In₀.₃₇₅Ga₀.₆₂₅As₀.₈₁₂₅P₀.₁₈₇₅/In₀.₁₈₇₅Al₀.₀₆₂₅Ga₀.₇₅As₀.₃₇₅P₀.₆₂₅ heterojunction grown on Al₀.₅₆₂₅Ga₀.₄₃₇₅P(001)
functional: ML-HSE06 + spin-orbit coupling
remark: this method failed a lab check
conduction band offset E_c(In₀.₁₈₇₅Al₀.₀₆₂₅Ga₀.₇₅As₀.₃₇₅P₀.₆₂₅) − E_c(In₀.₃₇₅Ga₀.₆₂₅As₀.₈₁₂₅P₀.₁₈₇₅): 0.3 eV

tetragonal LaAsSe₄ (I4₁/a, tetragonal)
functional: ML-r2SCANh
optical dielectric constant: 7.9

VSi2 on AlGaN2(0001)
functional: ML-r2SCAN
interfacial energy σ: 1.9 J/m^2

amorphous As₁₈Te₅₆Se₂₆
functional: ML-r2SCAN+rVV10
remark: a learned potential made the glass
elastic modulus: 18 GPa

hexagonal K(HNO₃)₃(NO₃) (P6₃, hexagonal)
functional: ML-HSE06
predicted band-gap energy: 5.3 eV

Co3Fe on amorphous HfSiO4
functional: ML-r2SCAN
remark: a learned potential made the glass
rigid work of separation: 1.3 J/m^2

rhombohedral Mg₆AsPN₂ (R32, rhombohedral), N-on-Mg antisite (NMg)
functional: ML-r2SCAN with HSE06 band edges
remark: further charges may be stable
ε(+1/0) − E_v: 0.7 eV

(10-11)-oriented rhombohedral Na₂MnTeO₆ surface (R3, rhombohedral), from the bulk band edges
functional: ML-r2SCAN+U
ionization potential: 6.1 eV